Values estimated by a neural network for materials that may not exist.

[ML-HSE06] Zn2GeSiP4 (space group No. 82), As_Si center (remark: further charges may be stable): acceptor level (−/0) above Ev = 1.84 eV
[ML-r²SCAN+rVV10] P-421c Pd4Se(001) on Pm-3m Fe4N(111) (remark: this method failed a lab check): work of separation W_sep = 4.12 J m⁻²
[ML-r²SCAN] crystalline Ti3ZrC4/amorphous HfSiO4, interfacial oxygen 7 nm⁻² (remark: a learned potential made the glass; this method failed a lab check): EWF = 4.05 eV
[ML-r²SCAN] Si8Ni7B (space group P31): average linear thermal expansivity at T = 300 K = 9.2 ×10⁻⁶ K⁻¹
[ML-HSE06 + spin-orbit coupling] interface of Si0.09375Ge0.90625 with In0.5625Al0.4375As0.375P0.625 on a (001) Si substrate (remark: this method failed a lab check): Ec(In0.5625Al0.4375As0.375P0.625) - Ec(Si0.09375Ge0.90625) = -0.01 eV
[ML-r²SCAN] film of V2C on InAs(110): interfacial energy = 1.42 J m⁻²
[ML-r²SCAN with HSE06 band edges] film of HfH2 on 6H-SiC(000-1) (remark: this method failed a lab check): Ec − EF at the interface = 1.45 eV
[ML-r²SCAN] amorphous Si57Ag37Al6 oxide (remark: a learned potential made the glass): εs = 7.38